This document contains no calculations or measurements, only machine-learned estimates of what each named method would give. Some random noise has been added.

Going by ML-HSE06, the incremental interstitial binding energy for the complex formed when a single Ti interstitial joins the dopant-decorated vacancy Mg3V in germanium (remark: all defects neutral) should be 2.35 eV.
With the ML-HSE06 functional, the interstitial trapping energy (energy before capture minus energy after, neutral charge states throughout) for germanium containing an interstitial C atom attached to the Bi3V cluster works out to about 1.4 eV.
[ML-HSE06] The overall binding energy for a single S2SbV defect in germanium (remark: all defects neutral) is 6.0 eV.
In the case of the BGeV complex in Si (Fd-3m), the overall cluster binding energy (all species neutral, positive when more stable than the fully separated parts) from ML-HSE06 is 1.4 eV.
If ML-HSE06 is used for SiGe (F-43m) with a single Au interstitial sitting right next to substitutional Se on the Ge site, the resulting binding energy (energy released when two neutral defects form a neutral pair) is 1.25 eV.
Note on a dopant-vacancy complex of composition As2GaV in Ge: total binding energy (neutral cluster relative to all its separate neutral parts, positive if bound) with ML-HSE06 is 4.0 eV.
The ML-HSE06 result for the binding energy (neutral pair relative to its separate neutral parts, positive if bound) of the Ti interstitial paired with substitutional Ti on the Ge site at nearest-neighbour distance in germanium is about 1.38 eV.
Modelling the first-neighbour pair formed by one Mo atom in an interstitial position and substitutional F in germanium with ML-HSE06, one finds that the neutral binding energy (referenced to the two isolated neutral defects, positive if pairing is favoured) is about 2.80 eV.
We consider C at an interstitial site added to a vacancy with one N on neighbouring lattice sites in Ge (remark: all defects neutral), for which the ML-HSE06 incremental interstitial binding energy is 3.73 eV.
At the ML-HSE06 level, the pairwise binding energy for a pair of adjacent defects in SiGe comprising a single Fe atom replacing Ge and Nb on the Si sublattice (remark: all defects neutral) is 2.6 eV.
Going by ML-HSE06, the binding energy of the added interstitial for a monovacancy with three N substituted in its first shell in Si (Fd-3m) with an interstitial Ni atom attached (remark: all defects neutral) should be 1.5 eV.
For the defect in Ge (Fd-3m) made by adding one N atom in an interstitial position to a complex of one vacancy and two Sn on adjoining lattice sites, the interstitial trapping energy (energy before capture minus energy after, neutral charge states throughout) at the ML-HSE06 level of theory is 3.08 eV.
The predicted pair binding strength (energy by which the neutral pair lies below its separate neutral constituents) for the Na-on-Si substitution in the first coordination shell of one Li atom in an interstitial position in silicon, using ML-HSE06, is about 2.1 eV.
Method: ML-HSE06; property: stepwise interstitial binding energy; structure: the complex formed when an extra Sc atom between lattice sites joins a vacancy decorated with three C on adjacent substitutional sites in silicon (remark: all defects neutral); value: 6.2 eV.
Using ML-HSE06, we find that the neutral complex binding energy for a single Sb atom replacing Ge and the S_i defect on neighbouring sites in Ge is about 0.7 eV.
